FeBi2Te2BrCl4 features an ML-estimated bandgap of 0.9 eV.